Rough figures, taken from calculations and perturbed at random

crystal, symmetry, case, functional, remark, result
hexagonal germanium(IV) oxide, -, complex formed by a N dopant on an O site and a Hf dopant on a Ge site, approximate hybrid DFT (HSE06), -, binding energy for (Hf_{Ge}–N_{O})[+] from Hf_{Ge}[0] + N_{O}[+] (positive means attraction) 0.05 eV
beta-trisilicon tetranitride, -, complex formed by a H interstitial defect and a Si-on-N antisite, approximate hybrid DFT (HSE06), -, binding energy for Fermi level at the conduction band minimum (positive means attraction) 0.09 eV
hafnium(IV) silicate, "I4₁/amd, tetragonal", complex formed by a B dopant on a Si site and a B dopant on a Si site, approximate hybrid DFT (HSE06), the host may rearrange around B_Si–B_Si(+1); a lower state of B_Si–B_Si(+1) may be missing, transition level ε(+/2-) measured from the VBM 1.28 eV
sinoite (disilicon dinitride oxide), -, complex formed by a C dopant on a N site and a C dopant on a N site, approximate hybrid DFT (HSE06), -, acceptor ionization energy (0/-) 1.85 eV